Estimated by a model fitted to DFT

Crystal; Method; Remark; Interfacial work of separation [J m-2]
Ir(100)/KMgF3(100); ML-r2SCAN+rVV10; this method failed a lab check: work of separation; 0.7
Mo2GaC(0001)/CuAlS2(101); ML-r2SCAN+rVV10; this method failed a lab check: work of separation; 2.4
P-6m2 NbN(10-10) on Fm-3m Ni(100); ML-r2SCAN+rVV10; -; 3.3
P6222 NbGe2(10-10) on Fm-3m TiN(100); ML-r2SCAN+rVV10; -; 1.7
Pt2Ge(10-10)/V(110); ML-r2SCAN+rVV10; -; 5
LaAsTe(100)/PbS(100); ML-r2SCAN+rVV10; -; 0.9
CuPd(110) in contact with MgB-terminated MgB2(10−14); ML-r2SCAN+rVV10; this method has passed no lab check, and failed one on pairs that react; 3.2
BaSe3(100)/K3OI(110); ML-r2SCAN+rVV10; -; 0.4
WB(001)/RuAs2(101); ML-r2SCAN+rVV10; this method failed a lab check: work of separation; 3
TaB(001)/BaAgP(10-12); ML-r2SCAN+rVV10; this method failed a lab check: work of separation; 2.2
MoB2(10-14)/Ir(111); ML-r2SCAN+rVV10; -; 4.2
Pd(100)/TaON(100); ML-r2SCAN+rVV10; this method failed a lab check: work of separation; 1.3
MgCu2(111)/WS2(0001); ML-r2SCAN+rVV10; this method failed a lab check: work of separation; 0.8
Ca(111) on Ca-ended CaZrO3(010) (orthorhombic perovskite structure); ML-r2SCAN+rVV10; this method failed a lab check: a work of adhesion's change between two substrates; 1
Mo3Si(111)/Li2CeP2(0001); ML-r2SCAN+rVV10; this method failed a lab check: work of separation; 2.4
LaSn3(110)/Nb3S4(10-10); ML-r2SCAN+rVV10; -; 1.7